RbMgF3 (Pm-3m) / ML-r²SCAN / refr. index: 1.459
Ni3TiO5 (P-3, trigonal) / ML-HSE06 / refr. index: 2.26
AgZn2GaS4 (C2/m, monoclinic) / ML-r2SCAN, of the electrons alone, at long wavelengths / refr. index: 2.42
LiCdH3 (Pnma) / ML-HSE06 / refr. index: 2.11